Surrogate-model predictions

[estimated r2SCAN+rVV10] I41md NbP(001) on Pnma MoO3(100) (remark: this method failed a lab check: work of separation): work of separation per unit area = 2.55 J m⁻²
[estimated r2SCAN+rVV10] cubic YB6(110) deposited on cubic TiN(100): work of separation per unit area = 2.04 J m⁻²